Estimated by a model fitted to DFT

Crystal & Space group & Case & Method & Result \\
\hline
β-Si3N4 & P63/m & P at a site normally held by Si adjacent to a single Be atom replacing Si & ML-estimated HSE06 & energy lowering upon pairing, Be_Si(-2) + P_Si(+1) → Be_Si–P_Si(-1) 1.48 eV \\
wurtzite ZnO & - & C substituting for O directly beside the Li-on-Zn substitution & estimated HSE06 & charge-conserving binding energy for C_O(+1) + Li_Zn(-1) → C_O–Li_Zn(0) 1.11 eV \\
monoclinic HfO2 & - & complex of a Ba_Hf substitution and a Be interstitial & estimated HSE06 & pair binding energy (Ba_Hf(0) + Be_i(+2) → Ba_Hf–Be_i(+2)) 0.41 eV \\
α-Al2O3 & - & one Mg atom in place of a host Al atom as a nearest neighbour of I at a site normally held by O & estimated HSE06 & binding energy of the complex formed via I_O(+1) + Mg_Al(0) → I_O–Mg_Al(+1) 1.53 eV \\
bixbyite In2O3 & - & zinc at an indium site paired with a vacancy on the oxygen site & ML-predicted HSE06 & fixed-charge binding energy (q = +1) 1.44 eV \\
α-quartz SiO2 & P3221 & B_Si-C_i complex & ML-predicted HSE06 & binding energy in the neutral charge state 4.5 eV \\
crystalline InGaZnO4, with Ga and Zn ordered in rows & - & B on In's site next to N on O's site & ML-HSE06 & complex binding energy, B_In(+1) + N_O(+4) → B_In–N_O(+5) 2.07 eV \\
A-type La2O3 & - & single Cr interstitial as a nearest neighbour of the C-on-La substitution & estimated HSE06 & binding energy (attraction positive) for C_La(-3) + Cr_i(0) → C_La–Cr_i(-3) 2.86 eV \\
MgO & Fm-3m & complex of an extra Ni atom between lattice sites and a single Al atom replacing Mg at nearest-neighbour separation & ML-HSE06 & equilibrium binding energy at the conduction band's bottom 0.55 eV \\
zinc-blende GaAs & - & one Te atom in place of a host As atom adjacent to the Ge-on-Ga substitution & surrogate HSE06 & fixed-charge binding energy for Ge_Ga(+1) + Te_As(+1) + 2 e⁻ → Ge_Ga–Te_As(0) -0.1 eV \\
monoclinic Ga2O3 & - & single Sr atom replacing Ga and F at an interstitial site side by side & estimated HSE06 & binding energy of the complex formed via Sr_Ga(-1) + F_i(0) → Sr_Ga–F_i(-1) 0.74 eV \\
cubic gallium monophosphide & - & complex formed by an interstitial vanadium atom and gallium-site lithium & surrogate HSE06 & association energy (Fermi level at the conduction band minimum, energy cost of separating the pair) 0.83 eV \\
silicon & - & Co replacing a Si atom paired with Pt substituting for Si & surrogate HSE06 & binding energy at E_F = the conduction band's bottom 0.83 eV \\
ZnTe & F-43m & P on the Zn sublattice in the first coordination shell of Mg occupying one Zn site & estimated HSE06 & binding energy (positive if they attract) (Fermi level at the valence band's top) 0.23 eV \\
wurtzite GaN & P63mc & cadmium substituting for gallium next to an extra, interstitial potassium atom & surrogate HSE06 & energy lowering upon pairing, Cd_Ga(0) + K_i(+1) → Cd_Ga–K_i(+1) 0.23 eV \\
C-type Sc2O3 & - & gallium in place of one scandium atom paired with selenium in place of one oxygen atom & estimated HSE06 & binding energy of the complex formed via Ga_Sc(-2) + Se_O(0) → Ga_Sc–Se_O(-2) 0.96 eV \\
4H-SiC & - & nearest-neighbour configuration of Mg at a site normally held by C and the O-on-C substitution & surrogate HSE06 & charge-conserving binding energy for Mg_C(-2) + O_C(+2) → Mg_C–O_C(0) 2.72 eV \\
zinc-blende ZnSe & - & F on Se's site next to a vacancy of Zn & surrogate HSE06 & association energy for F_Se(+1) + v_Zn(-2) → F_Se–v_Zn(-1) 1.51 eV \\
diamond & - & interstitial F atom with the Na_i defect as its nearest neighbour & ML-estimated HSE06 & binding energy (positive if they attract) (F_i(-1) + Na_i(+1) → F_i–Na_i(0)) 1.62 eV \\
hafnon, HfSiO4 & - & S_O substitutional defect as a nearest neighbour of a single O vacancy & ML-HSE06 & binding energy (positive if they attract) (S_O(0) + v_O(-3) → S_O–v_O(-3)) 0.89 eV \\
rutile TiO2 & P42/mnm & Nb on Ti's site next to Zr on Ti's site & ML-estimated HSE06 & equilibrium binding energy at mid-gap -0.05 eV \\
rutile SnO2 & - & 1NN complex of a vacant Sn site with a single Sc atom replacing Sn & surrogate HSE06 & binding energy of the neutral pair 1.62 eV \\
wurtzite AlN & P63mc & complex of substitutional Ti on the Al site and the As_N substitutional defect at nearest-neighbour separation & ML-estimated HSE06 & neutral binding energy 0.49 eV \\
ZB InP & - & Ga occupying one P site paired with the Se_P substitutional defect at nearest-neighbour distance & surrogate HSE06 & binding energy (positive if they attract) (Ga_P(0) + Se_P(+1) → Ga_P–Se_P(+1)) 0.17 eV \\